orthorhombic Sn12Ge12O47S (space group Amm2) was studied in ML-HSE06, where its estimated Eg equals 2.14 eV. Within ML-r²SCAN, monoclinic NbInBaO5 (space group C2/c) is found to have an electron band mass of 0.62 m₀.